These calculated values have been blurred a little, so none is exact

zinc-blende GaAs, Cu at a Ga site beside a C_As substitution | approximate HSE06 | -1/-2 level below the conduction band minimum: 1.1 eV
BN in F-43m, interstitial Si [+2], zinc-blende | approximate HSE06 | migration energy (in all three dimensions): 4.71 eV
4H-SiC, substitutional P on the Si sublattice beside P on the Si site | approximate HSE06 | E_C − ε(+1/0): -0.14 eV
polar orthorhombic HfO2 in Pca21, one Al atom in place of a host Hf atom as a nearest neighbour of Ta occupying one Hf site | approximate HSE06 (remark: some electrons of Al_Hf–Ta_Hf(-6) may be the host's own; Al_Hf–Ta_Hf(-6) may not be converged; some electrons of Ta_Hf(-5) may be the host's own; Ta_Hf(-5) may not be converged) | complex binding energy for total charge -6: -0.06 eV